Estimated by a model fitted to DFT

We ran ML-predicted DFT-HSE06 on Zn_Zr-Ta_Zr in monoclinic zirconia (remark: shallow levels aren't counted) and found that its transition level below conduction band (-1/-2) is 0.22 eV.
When interstitial P (P_i) diffusion in θ-alumina (C2/m) (charge state +3) is calculated with estimated DFT-r2SCAN, the migration barrier is 1.92 eV.
We ran estimated DFT-HSE06 on Te_O-C_O in quartz (silica) (P3221) and found that its binding energy (positive if they attract) (between neutral defects) is 1.6 eV.
When a vacancy of Al next to interstitial Ni in wurtzite AlN (P63mc) is calculated with ML-estimated DFT-HSE06 (remark: shallow levels aren't counted), the transition level above valence band (+2/+1) is 0.5 eV.
When Na_Ga-Cl_O in monoclinic gallium oxide is calculated with estimated DFT-HSE06, the binding energy (positive if they attract) (Fermi level at the host's own trapped hole's level) is 0.54 eV.
When Sn_Ca-Mg_Ca in calcium fluoride (Fm-3m) is calculated with ML-estimated DFT-HSE06, the binding energy (positive if they attract) (between neutral defects) is 0.22 eV.
We ran ML-estimated DFT-HSE06 on C on O's site next to Sc on Y's site in cubic Y2O3 (Ia-3) (remark: shallow levels aren't counted) and found that its transition level above valence band (-1/-2) is 3.9 eV.
We ran estimated DFT-HSE06 on V_W-I_S in tungstenite (tungsten disulfide) (P63/mmc) (remark: shallow levels aren't counted) and found that its transition level above valence band (-1/-2) is 1.02 eV.
When O_Ge-N_Ge in zinc blende SiGe (ordered alloy) is calculated with ML-estimated DFT-HSE06 (remark: shallow levels aren't counted), the transition level above valence band (+1/0) is 0.79 eV.
When K_i-Ag_Ge in hexagonal germanium dioxide is calculated with ML-predicted DFT-HSE06, the binding energy (positive if they attract) (between neutral defects) is 5.39 eV.
We ran estimated DFT-HSE06 on interstitial Mn next to interstitial Mn in diamond cubic Si (Fd-3m) and found that its binding energy (positive if they attract) (Mn_i(0) + Mn_i(+1) → Mn_i–Mn_i(+1)) is 1.04 eV.
We ran ML-DFT-HSE06 on P on As's site next to interstitial As in CuAu-I ordered InGaAs2 (P-4m2) (an ordered alloy) and found that its binding energy (positive if they attract) (P_As(0) + As_i(+1) → P_As–As_i(+1)) is 0.39 eV.
We ran surrogate DFT-HSE06 on a K atom occupying a Zn lattice site paired with a Ni atom occupying a Zn lattice site in wurtzite ZnO (P6$_{3}$mc, #186) and found that its binding energy (positive if they attract) (Fermi level at the valence band's top) is 0.67 eV.
When interstitial Pt (Pt_i) diffusion in bulk 2H-tungsten diselenide (P63/mmc) (charge state 0) is calculated with estimated DFT-r2SCAN, the migration barrier is 1.24 eV.
We ran ML-DFT-HSE06 on H_i-F_i in diamond (carbon) (remark: shallow levels aren't counted) and found that its transition level below conduction band (0/-1) is 1.65 eV.
We ran ML-estimated DFT-HSE06 on Te_Si-O_C in beta-silicon carbide and found that its binding energy (positive if they attract) (Fermi level at the valence band's top) is -2.12 eV.
When Co_i-Ti_Hf in HZO (Pc) (ordered alloy) is calculated with ML-predicted DFT-HSE06, the binding energy (positive if they attract) (Ti_Hf(0) + Co_i(+2) → Ti_Hf–Co_i(+2)) is 0.36 eV.
When Ge migration by the interstitial mechanism in YF3 (Pnma) (orthorhombic, charge +4) is calculated with estimated DFT-r2SCAN, the migration barrier is 1.94 eV.
We ran ML-DFT-HSE06 on Ca on In's site next to interstitial O in bixbyite In2O3 (Ia-3) (remark: shallow levels aren't counted) and found that its transition level above valence band (0/-1) is 1.66 eV.
When V_Ga-Hf_Ga in gallium nitride is calculated with ML-DFT-HSE06, the binding energy (positive if they attract) (between neutral defects) is 2.82 eV.
When N_O-C_O in hafnon (hafnium silicate) is calculated with ML-estimated DFT-HSE06 (remark: shallow levels aren't counted), the transition level above valence band (0/-1) is 4.07 eV.
We ran ML-estimated DFT-HSE06 on F on Ge's site next to interstitial Li in diamond-cubic Ge (Fd-3m) and found that its binding energy (positive if they attract) (Fermi level at mid-gap) is 0.88 eV.
When Li_Be-C_Be in wurtzite beryllium oxide is calculated with ML-predicted DFT-HSE06 (remark: shallow levels aren't counted), the transition level above valence band (+1/-1) is 5.69 eV.
We ran estimated DFT-HSE06 on Fe on Ga's site next to Li on Zn's site in InGaZnO4 (P2/m) (an ordered alloy) and found that its binding energy (positive if they attract) (Fermi level at mid-gap) is 0.04 eV.